1. rhombohedral Y2CdTiO6 (10-11) surface [R-3], from the bulk band edges: ML-r2SCAN ionization energy 5.54 eV
2. triclinic SrFe(CO3)2 [P-1]: ML-r²SCAN+U ΔHf -2.09 eV/atom
3. tetragonal CuCdSn2N4 (100) surface [I-4]: ML-RPBE energy of nitrogen adsorption with the revised Perdew–Burke–Ernzerhof (RPBE) functional 0.88 eV
4. glassy In12Ge7Te13Se68 (at.%): ML-r²SCAN+rVV10 (remark: a learned potential made the glass) formation energy -0.15 eV/atom
5. orthorhombic VW3 [Immm]: ML-r2SCAN average linear thermal expansion coefficient at 300 K 4.8 ppm/K
6. rhombohedral CdIn4As4Se [R3m], point defect H_i: an ML model of the study of a defect (r²SCAN+rVV10, against HSE06's band edges) (remark: further charges may be stable) defect formation enthalpy at mid-gap EF under the growth conditions most favourable to the defect 1.23 eV
7. Ni2BeSi [P21], (10-1) surface: ML-r2SCAN surface energy 2.08 J/m²
8. monoclinic K2Cr2PuSe6 [C2/m]: ML-r2SCAN predicted band-gap energy 0.56 eV
9. KNa3Au4C8N8 [C2]: ML-r2SCAN (remark: without LO-TO splitting) highest optical phonon frequency at Γ 2333 cm^-1
10. hexagonal AsCo3Sn4 (0001) surface [P-6m2]: ML-RPBE CH3 adsorption energy (RPBE) 0.69 eV
11. LiF(001)/Os(0001) interface: ML-r²SCAN+rVV10 with HSE06 band edges barrier height ΦBn 6.63 eV
12. double-layer CuGaP2Se6: ML-r²SCAN+rVV10 (remark: this method failed a lab check) ideal work of separation 0.279 J/m²